Estimates for ideal, clean interfaces

P6₃/mmc Ti₂InN (0001) grown on P3̄m1 La₂O₂S (011̄1) by estimated r2SCAN+rVV10 (remark: this method failed a lab check: work of separation) → work of separation 1.92 J/m²
Fd3̄m PrMg₂ (100) grown on P6₃/mmc VP (101̄0) by estimated r2SCAN+rVV10 → work of separation 2.64 J/m²
Pnma Ni2Si(001) on Fd-3m Ti2C(110) by estimated r2SCAN+rVV10 → work of separation 4.8 J/m²
I4/mmm NbPd3(112) on I4/mmm Sr4As2O(101) by estimated r2SCAN+rVV10 (remark: this method failed a lab check: work of separation) → work of separation 1.66 J/m²
P4/nmm InBi(001) on P4/mbm Nb3B2(110) by estimated r2SCAN+rVV10 → work of separation 2.48 J/m²
Fm3̄m Ir (111) grown on Fm3̄m GeTe (111) by estimated r2SCAN+rVV10 (remark: this method failed a lab check: work of separation) → work of separation 2.09 J/m²
Cc Cu₂SiSe₃ (010) grown on Fm3̄m Na₂S (110) by estimated r2SCAN+rVV10 → work of separation 0.78 J/m²
P2₁3 CoSi (100) grown on Pnma AlO₂H (100) by estimated r2SCAN+rVV10 (remark: this method failed a lab check: work of separation) → work of separation 0.62 J/m²